Please note that all values here are machine-learned estimates of the indicated method's results, not actual calculations or measurements. Some random noise has been added.

In ML-estimated HSE06, the interstitial trapping energy associated with the Ag_i defect attached to a dopant-vacancy complex of composition Bi2V in Si (remark: all defects neutral) is 3.1 eV.
The attachment energy (one extra neutral interstitial joining a neutral cluster, positive if bound) for a single Cl interstitial bound to the dopant-decorated vacancy As4V in Si (Fd-3m), according to ML-estimated HSE06, is about 1.4 eV.
For the vacancy-centred Sn2V cluster in Si (Fd-3m) after capturing interstitial Au (remark: all defects neutral), we find the ML-estimated HSE06 stepwise interstitial binding energy to be 3.65 eV.
This section concerns a single W atom replacing Si in the first coordination shell of the W interstitial in SiGe, ordered as zinc blende (the real alloy is random) (remark: all defects neutral), whose pair binding energy in ML-estimated HSE06 is 1.94 eV.
Result for SiGe containing the Sc interstitial and Zn substituting for Ge as nearest neighbours, ML-estimated HSE06 level, defect binding energy (pair and separate parts all uncharged, positive means bound): 2.4 eV.
Note on the vacancy-centred Sb4V cluster in Ge after capturing one Ta atom in an interstitial position: interstitial binding energy (relative to the existing neutral cluster and a distant neutral interstitial, positive if bound) with ML-estimated HSE06 is about 1.67 eV.
If ML-estimated HSE06 is used for the BiTe2V complex in Ge (Fd-3m), the resulting total association energy (energy released when the vacancy and all dopants come together, all species neutral) is 6.4 eV.
With exchange and correlation described by ML-estimated HSE06, the neutral-pair binding energy for a defect pair in SiGe (F-43m) with the Sc_i defect next to Mn substituting for Si is about 2.5 eV.
The ML-estimated HSE06 value of the overall cluster binding energy (all species neutral, positive when more stable than the fully separated parts) for the vacancy-dopant cluster Se3SbV in germanium is 7.9 eV.
Note on interstitial Cu attached to a dopant-vacancy complex of composition Sb2V in Si (Fd-3m): sequential binding energy (energy with which the preformed neutral cluster holds one further neutral interstitial) with ML-estimated HSE06 is 3.3 eV.
For a single Hf interstitial attached to a cluster of three N substituted next to a vacancy in Ge, the ML-estimated HSE06 trapping energy (energy released when the neutral cluster binds one more neutral interstitial) is 4.8 eV.
If you need the interstitial trapping energy for Si containing an extra Ru atom between lattice sites attached to a vacancy decorated with three Mg on adjacent substitutional sites (remark: all defects neutral), ML-estimated HSE06 gives 2.1 eV.
Next is the defect in silicon made by adding one vanadium atom in an interstitial position to a cluster of one As substituted next to a vacancy, where ML-estimated HSE06 puts the interstitial trapping energy (energy before capture minus energy after, neutral charge states throughout) at 2.8 eV.
Going by ML-estimated HSE06, the pair binding energy (neutral charge states, negative if unbound) for substitutional Zr on the Ge site and Ag on a host lattice site side by side in Ge (Fd-3m) should be 1.47 eV.
